ML-r²SCAN predicts that In₃Pt₄CaSr₂ [P-4m2] has a bulk modulus under hydrostatic loading of 75 GPa.
ML-r²SCAN predicts that Al3Ta10N16 [R-3m] has an average volume per atom of 10.8 Å³/atom.
ML-r²SCAN gives VIB₃ [Cmcm] a hyperbolic bandwidth of 0.064 eV.
ML-r2SCAN+U gives CrGeO4 [C2/m] a log-log slope of magnetic moment versus volume of 0.81.
ML-r2SCAN+rVV10 gives ordered Bi₂CI₁.₅Br₀.₅ [P-3m1] a mass per unit volume of 7.20 g/cm3.
ML-r²SCAN predicts that Ti₂CdBa₃O₈ [P-3m1] (T = 300 K) has a volumetric specific heat at constant volume of 2.07 MJ/(m³ K).
ML-r2SCAN+rVV10 predicts that amorphous Nb36Fe25Ta22Hf17 oxide (remark: a learned potential made the glass) has an average coordination number of the cations of 5.61.
ML-r2SCAN+rVV10 predicts that Fm-3m PbTe(110) on I-42m Cu2WS4(001) has a dipole potential step across the interface of 0.06 eV.
ML-r²SCAN gives BiRuTa [F-43m] (T = 300 K) a median vg of heat-carrying phonons of 2.18 km/s.
ML-r²SCAN gives HfHgSe₃ [R-3] a mass per unit volume of 7.89 g/cm3.
ML-r²SCAN gives Ir₄FeLa₂Ge₃ [P-4m2] a lowest plasma frequency ωp of 1.42 eV.
ML-r²SCAN gives Ca₄CoSi₈Rh₃ [P2] a real dielectric function ε1(633 nm) of 2.2.
ML-r²SCAN gives UCu₃Se₄ [Amm2] a dip reflectance of 27.9 %.
ML-r2SCAN+rVV10 and r2SCAN predicts that Gd₂Te₃ [Imm2] has a largest thin-film piezoelectric coefficient e31,f of 0.359 C/m2.
ML-r2SCAN+rVV10 with HSE06 band edges predicts that W-site Re (Re_W) in ordered W₀.₈₇₅Mo₀.₁₂₅Se₂ [P-6m2] (defect formation energy minimized over growth conditions) (remark: further charges may be stable) has an energy of formation for net charge +1 with the electron chemical potential at the VBM of -0.02 eV.
ML-r2SCAN+U predicts that CoInLi₂O₄ [I-42m] has an electron effective mass for density of states calculations of 8.0 m_e.
ML-r2SCAN+U predicts that MnCaB₂O₅ [P-1] has an average phonon frequency ⟨ω⟩ of 520 1/cm.
ML-r2SCAN+rVV10 gives PF5 [P63/mmc] a specific heat at constant volume at 298 K of 0.834 J g⁻¹ K⁻¹.
ML-r²SCAN predicts that AlTa₄B [P4/mcc] has a density of electronic states at εF of 0.444 per eV per atom.
ML-r²SCAN gives Rh₂ZrGe₂ [I4/mmm] an optical dielectric constant (imaginary part, 633 nm) of 18.8.
ML-r²SCAN gives Sr₂B₂O₅ [P2₁/c] an optical reflectivity at photon energies below Eg of 0.0610.
ML-HSE06 gives ordered LaAs₀.₂P₀.₈ [Immm] a predicted band gap including spin-orbit coupling of 0.08 eV.
ML-r²SCAN gives SnHf₃C [Cmcm] a longitudinal wave speed cL of 4.66 km/s.
ML-r²SCAN predicts that MoTa₂Ti₂ [C2/m] has a real dielectric function ε1(633 nm) of -2.5.